Learned estimates of DFT results for known or invented materials (not calculations)

## Ca3SiO(110) (Pnma)/yttrium scandate (100) (Pnma) junction
ML-r²SCAN+rVV10 with HSE06 band edges results
valence band offset ΔE_v (positive if lower in YScO3): 4.8 eV